# ML estimates

[ML-DFT (r2SCAN)] SrCN2 in Pnma (remark: without LO-TO splitting): ω_max(Γ) = 2151 1/cm
[ML-DFT (r2SCAN)] LiCa₂AuN₂ in P4₂/mnm, tetragonal: estimated electronic band gap = 1.09 eV
[ML-r2SCAN+rVV10] ordered Al₀.₃₂In₀.₄₈Ga₀.₂P in Imm2, orthorhombic: shear modulus = 42.1 GPa
[ML-DFT (r2SCAN)] MnFe₂Ga₃ in Cmmm, orthorhombic, (130)-oriented surface: work function φ = 4.46 eV
[ML-DFT (r2SCAN)] melt-quenched amorphous Si₀.₄₄Al₀.₃₁Ta₀.₂₅O₁.₉₇ (remark: a learned potential made the glass): estimated gap with tail states = 3.77 eV
[ML-r2SCAN+rVV10 with HSE06 band edges] Sn(101) (I4₁/amd) on Sb₂Se₃(100) (Pnma) (remark: this method failed a lab check): Φ_Bn = 0.24 eV
[ML-hybrid DFT (HSE06)] NaAgPo in P4/nmm, tetragonal: estimated electronic band gap = 0.34 eV
[ML-DFT (LDA)] NaPrScTaO₆ in C2/m, monoclinic: high-frequency dielectric constant ε_∞ = 4.45
[ML-r2SCAN with HSE06's shift] melt-quenched amorphous Ta₀.₆₈Ti₀.₁₆Ge₀.₁Al₀.₀₆O₂.₃₁ (remark: a learned potential made the glass; this method failed a lab check): estimated E_g (Tauc) = 4.51 eV
[ML-DFT (r2SCAN)] KCa₂RhF₆ in P-1, triclinic: estimated electronic band gap = 1.59 eV
[ML-DFT (r2SCAN)] CaAgP in P-62m, hexagonal: bulk modulus B_0 = 75 GPa
[ML-r2SCAN on a learned potential's paths] GeSi₂O₆ in C2/c, monoclinic, Si vacancy diffusion, ion charge: 2, path: the easiest: E_mig = 1.76 eV
[ML-r2SCAN with hybrid band edges] InGaAs₂ covered by a-Sn₀.₆Hf₀.₄O₂.₂ (remark: a learned potential made the glass; this method failed a lab check): electron injection barrier = 0.69 eV
[ML-DFT (r2SCAN)] C₂H₅N₃OS in P2₁/c, monoclinic: static dielectric constant κ = 4.57
[ML-hybrid DFT (HSE06)] Dy₇Sb₃O₁₈ in C2/m, monoclinic: high-frequency dielectric constant ε_∞ = 3.80
[ML-r2SCAN+rVV10] melt-quenched amorphous Al₈₀C₈H₈O₄ (ρ = 2.249 g/cm³) (remark: a learned potential made the glass): E = 106 GPa
[ML-DFT (r2SCAN)] Ta₈AlZnGa₂B₄ in R-3, rhombohedral: bulk modulus B_0 = 197 GPa
[ML-HSE06 with spin–orbit coupling] GaAsSb (81.25% Sb)/AlGaSb (93.75% Al) heterostructure grown on GaSb(001) (remark: this method failed a lab check): CBO (Al₀.₉₃₇₅Ga₀.₀₆₂₅Sb − GaAs₀.₁₈₇₅Sb₀.₈₁₂₅) = 0.67 eV
[ML-r2SCAN+rVV10] zinc(II) selenide in P4/nmm, tetragonal, (101)-oriented surface, from the bulk band edges: ionisation energy = 5.87 eV
[ML-r2SCAN+rVV10] Pm-3m BaSnO3(110) on F-43m InP(110), fit 2 (remark: this method failed a lab check): W_sep = 1.42 J m-2
[ML-HSE06 with spin–orbit coupling] In₀.₅₆₂₅Ga₀.₄₃₇₅As₀.₈₇₅P₀.₁₂₅/In₀.₇₅Al₀.₂₅As₀.₄₃₇₅P₀.₅₆₂₅ heterostructure grown on InP(001) (remark: this method failed a lab check): VBO (In₀.₅₆₂₅Ga₀.₄₃₇₅As₀.₈₇₅P₀.₁₂₅ − In₀.₇₅Al₀.₂₅As₀.₄₃₇₅P₀.₅₆₂₅) = 0.31 eV
[ML-DFT (r2SCAN)] EuZnH₄ in Ccce, orthorhombic, temperature: 300: κ_L (avg., isotopically pure, 300 K, r2SCAN-BTE) = 3.9 W/m-K
[ML-DFT (r2SCAN)] Eu₃Ta₁₃Ga₅O₂₉ in P321, trigonal: estimated electronic band gap = 0.00 eV
[ML-DFT (PBEsol)] MgSi₂ in I4/mmm, tetragonal: bulk modulus B_0 = 72 GPa